Bi (01-12)–1L-GaTe interface
functional: ML-r2SCAN+rVV10 with HSE06 band edges
remark: this method failed a lab check
electron barrier: 0.59 eV

In (101)–1L-SnS interface
functional: ML-r2SCAN+rVV10 with HSE06 band edges
remark: this method failed a lab check
electron barrier: 0.76 eV

Ta2Se–1L-GaSe interface
functional: ML-r2SCAN+rVV10 with HSE06 band edges
remark: this method failed a lab check
electron barrier: 0.50 eV

RuO2 (110)–1L-α-In2Se3 (tetrahedral In down) interface
functional: ML-r2SCAN+rVV10 with HSE06 band edges
remark: this method failed a lab check
electron barrier: 0.96 eV

PdTe2–1L-PbI2 interface
functional: ML-r2SCAN+rVV10 with HSE06 band edges
remark: this method failed a lab check
electron barrier: 0.51 eV

Sn (101)–1L-ZrNCl interface
functional: ML-r2SCAN+rVV10 with HSE06 band edges
remark: this method failed a lab check
electron barrier: 0.18 eV

monolayer α-In2Se3 (octahedral In down) on Fe(110)
functional: ML-r2SCAN+rVV10 with HSE06 band edges
remark: this method failed a lab check
electron barrier: 0.01 eV

Rh (110)–1L-PtTe2 interface
functional: ML-r2SCAN+rVV10 with HSE06 band edges
remark: this method failed a lab check
electron barrier: 1.03 eV

Ru (11-20)–1L-MoS2 interface
functional: ML-r2SCAN+rVV10 with HSE06 band edges
remark: this method failed a lab check
electron barrier: 0.95 eV

monolayer MoSi2N4 on Ir(100)
functional: ML-r2SCAN+rVV10 with HSE06 band edges
remark: this method failed a lab check
electron barrier: 1.28 eV

PdBi2–1L-SnO interface
functional: ML-r2SCAN+rVV10 with HSE06 band edges
remark: this method failed a lab check
electron barrier: 1.54 eV

monolayer WS2 on Ir(100)
functional: ML-r2SCAN+rVV10 with HSE06 band edges
remark: this method failed a lab check
electron barrier: 0.94 eV

PtTe–1L-h-BN interface
functional: ML-r2SCAN+rVV10 with HSE06 band edges
remark: this method failed a lab check
electron barrier: 3.58 eV

Nb2CS2–1L-MoSe2 interface
functional: ML-r2SCAN+rVV10 with HSE06 band edges
remark: this method failed a lab check
electron barrier: 1.64 eV

Ag (100)–1L-HfS2 interface
functional: ML-r2SCAN+rVV10 with HSE06 band edges
remark: this method failed a lab check
electron barrier: 0.25 eV

HfSiS–1L-GeS interface
functional: ML-r2SCAN+rVV10 with HSE06 band edges
remark: this method failed a lab check
electron barrier: 1.54 eV